Estimates, from a fitted model

# ML-estimated volume per atom V₀ [Å³/atom]; ML-estimated heat of formation [eV/atom]; ML-estimated isotropic shear modulus [GPa]; ML-estimated θ_D [kelvins]; ML-estimated thermal conductivity k [W/m·K]
TaTl₃Nb₂Se₁₂: 27, -0.59, 12.5, 153, 0.67
Sn₃Bi₅O: 28, -0.24, 14.5, 128, 7.5
EuGe₂N: 18.6, -0.66, 43.5, 291, 6.4
Cu₄Gd₃Ge₄: 17.8, -0.63, 59, 331, 19.3
Ca2Mn3Tl18SeS13: 26, -0.64, 14.5, 144, 0.60
Li2OsW2O9: 10.8, -2.04, 55, 398, 2.72
Bi₃Ru₃Mo₃H₆O₁₄: 11.9, -1.24, 34.9, 301, 2.51
orthorhombic Cd₂CoTe₃ (No. 59): 29, -0.34, 15.5, 166, 1.43